Surrogate-model predictions

[ML-estimated HSE06] α-BeO, single Sb atom replacing Be immediately neighbouring Ba at a site normally held by Be (remark: shallow levels aren't counted): +1/-1 level relative to the VBM = 6.49 eV
[surrogate HSE06] wurtzite GaN, La on Ga's site next to Se on N's site: binding energy associated with La_Ga(0) + Se_N(+1) → La_Ga–Se_N(+1) = -0.12 eV
[ML-predicted HSE06] 4H-SiC, N on Si's site next to P on Si's site: binding energy of the 0 complex = 0.99 eV
[ML-HSE06] c-Si, aluminum in place of one silicon atom next to a Ga_Si substitution (remark: shallow levels aren't counted): (0/-1) level measured from the valence band maximum = 0.41 eV
[estimated HSE06] alpha-quartz SiO2 in P3221, O_i-Si_i pair: binding energy associated with O_i(-1) + Si_i(+1) → O_i–Si_i(0) = 5.02 eV
[estimated HSE06] Hf0.5Zr0.5O2 in hafnia's polar orthorhombic form, with Hf and Zr in alternate (001) planes, nearest-neighbour configuration of Sc at a site normally held by Hf and a single I atom replacing O: binding energy (positive if they attract) (I_O(+3) + Sc_Hf(+1) → I_O–Sc_Hf(+4)) = 1.77 eV
[estimated HSE06] rutile TiO2, N on O's site next to interstitial F: binding energy for all-neutral constituents = 1.35 eV
[surrogate HSE06] β-Si3N4 in P63/m, Cr interstitial with the Nb-on-Si substitution as its nearest neighbour (remark: shallow levels aren't counted): E(+1/0) − E_VBM = 3.12 eV
[surrogate HSE06] zircon-type ZrSiO4, Al on Zr's site next to interstitial K (remark: shallow levels aren't counted): 0/-2 level relative to the VBM = 6.26 eV
[ML-estimated HSE06] diamond-cubic Ge in Fd-3m, S substituting for Ge next to an extra, interstitial Li atom (remark: shallow levels aren't counted): depth of the +1/-1 level below the CBM = 0.02 eV
[ML-r2SCAN] Ta in Im-3m, Ta-site Mg with an adjacent Ta vacancy, bcc: hopping barrier for long-range diffusion = 0.78 eV
[estimated HSE06] wurtzite AlN in P63mc, complex of In replacing an Al atom and a Zn atom occupying an Al site: binding energy of the -1 complex = -0.02 eV